Estimates for ideal, clean interfaces

compound; method; work of separation [J/m²]
hexagonal Ho(0001) deposited on CsCl-type VTc(100); surrogate r2SCAN+rVV10; 4.16
cubic SnF₃(111) deposited on trigonal SrZn₂As₂(0001); surrogate r2SCAN+rVV10; 0.54